A fitted model's guesses for possibly hypothetical materials (not simulated directly)

ML-DFT (r2SCAN) run on cubic Laves phase Co₂Yb finished: estimated E_gap = 0.00 eV
ML-r²SCAN+rVV10 with HSE06 band edges run on tetragonal zinc silicon arsenide (100) with a hexagonal scandium diboride (101̄1) overlayer, fit 2 (remark: this method failed a lab check) finished: Schottky barrier to the conduction band = 1.12 eV
ML-DFT (r2SCAN) run on Hf₂Ni/Ga₂AsSb (110) finished: interface energy = 0.05 J/m²
an ML model of a learned potential run on amorphous Ga22Ge29Se49 finished: dens. = 4.69 g/cc
ML-DFT (r2SCAN) run on ZrLa₂SrO₆ [R3, No. 146] finished: estimated E_gap = 4.74 eV
ML-r²SCAN+U run on Ba3Co3As2P2O16 [Pc] finished: average electron effective mass = 1.65 mₑ
ML-r²SCAN with HSE06's shift run on SiO₂-SrO-HfO₂ glass (27 mol% SrO and 26 mol% HfO₂, balance SiO₂) (remark: a learned potential made the glass; this method failed a lab check) finished: estimated optical band gap E_g from the Tauc plot = 6.12 eV
ML-DFT (r2SCAN) run on largely disordered CrHf on amorphous HfO2 with 7 O/nm² between them (remark: a learned potential made the glass) finished: work of separation W_sep without relaxation = 3.48 J/m²
ML-r²SCAN+rVV10 run on (021) calcium ferrite-type TiScNaO₄ surface finished: valence band maximum below the vacuum level = 6.21 eV
ML-r²SCAN with HSE06 band edges run on Ba2SiO4 [Pnma], C on O's site (remark: further charges may be stable) finished: charge-state transition level (+1/0) referenced to the VBM = 2.84 eV
ML-r²SCAN+U run on Fe₂Zn₂O₅ [Pnma, No. 62], V_O⁰, O-rich conditions finished: ΔE_f = 3.76 eV
an ML model of the study of adsorption in HSE06+D4 (starting from r²SCAN's structures) run on (001) Mo₄As₃ surface [Imm2, No. 44] finished: H₂O adsorption energy (HSE06+D4) = -0.74 eV